Values estimated by a neural network for known or invented materials (not simulated directly):

| Formula | Space group | Case | Theory | Remark | Result |
|---|---|---|---|---|---|
| Pt<sub>3</sub>CTe | P2<sub>1</sub> | (001) surface plane | ML-r2SCAN | - | workfunction 4.60 eV |
| amorphous Zr60Ga40 oxide | - | - | ML-r²SCAN+rVV10 | a learned potential made the glass | Young's modulus of elasticity 129 GPa |
| Dy<sub>3</sub>NS<sub>3</sub> | R3c | - | ML-r²SCAN, quasi-harmonic to first order | - | r2SCAN-calculated average linear thermal expansivity at T = 300 K 11.1 ×10⁻⁶ K⁻¹ |
| Cs3GaBHSe4S6 | P3m1 | - | ML-r²SCAN+rVV10 | - | static relative permittivity 6.30 |
| Fe<sub>2</sub>Mn<sub>3</sub>Li<sub>5</sub>N<sub>5</sub> | Pmn2<sub>1</sub> | - | ML-r2SCAN | - | compression modulus 88 GPa |
| P42/mnm IrO2(110) on P63/mmc BaAgP(10-10) | - | - | ML-r²SCAN+rVV10 | this method failed a lab check | ideal work of separation (W<sub>sep</sub>) 1.76 J/m^2 |
| a-In<sub>20</sub>Sn<sub>13</sub>Se<sub>67</sub> | - | - | ML-r2SCAN | a learned potential made the glass | ε(0) 18.0 |
| MoZrGe | Pnma | one molybdenum and one zirconium atom with their lattice sites swapped, charge: 0 | ML-r2SCAN | - | energy required to interchange two atoms on nearby lattice sites 1.63 eV |
| C | P63/mmc | dilute Ni solute | ML-r²SCAN+rVV10 | - | dissolution energy from the elemental solute 5.54 eV |
| MoVEu<sub>2</sub>O<sub>8</sub> | I-4 | neutral point defect Va<sub>O</sub>, in the oxygen-rich limit | ML-r2SCAN | - | E<sub>form</sub> 3.66 eV |
| Ir<sub>2</sub>CuKS<sub>4</sub> | P-3m1 | (01-13) surface plane, from the bulk band edges | ML-HSE06 | - | ionisation energy 4.87 eV |
| lead(111) deposited on vanadium nitride (110) (rock salt structure) | - | - | ML-r²SCAN+rVV10 | this method failed a lab check | separation work 1.53 J/m^2 |
| SnBe<sub>2</sub>GeP<sub>4</sub> | I-42m | Va<sub>Ge</sub> migration, ion charge: 2, path: the easiest | ML-HSE06 on a learned potential's paths | - | migration barrier 2.15 eV |
| Zn<sub>2</sub>PdMgBa | Imm2 | - | ML-r2SCAN | - | compression modulus 47.8 GPa |
| NdTeO<sub>3</sub>Br | P4/nmm | - | ML-r²SCAN+rVV10 | - | effective mass (holes) 0.94 mₑ |
| Ru<sub>2</sub>PrP<sub>2</sub> | I4/mmm | - | ML-r2SCAN | - | average linear thermal expansion coefficient at 300 K 8.5 ×10⁻⁶ K⁻¹ |